Properties predicted by machine learning for known or invented materials (not first-principles results).

formula  functional  n-type Schottky barrier [eV]
Pt₃Sn(111) bonded to Sr-terminated orthorhombic perovskite-structured SrZrO₃(101)  ML-r2SCAN+rVV10 with HSE06 band edges  2.29
Al(111) bonded to trigonal boria-structured B₂O₃(011̄1)  ML-r2SCAN+rVV10 with HSE06 band edges  2.75